Rough figures, taken from calculations and perturbed at random

bixbyite Y2O3, F_O substitution paired with Zr at an Y site by approximate HSE06 => binding energy evaluated at mid-gap -0.22 eV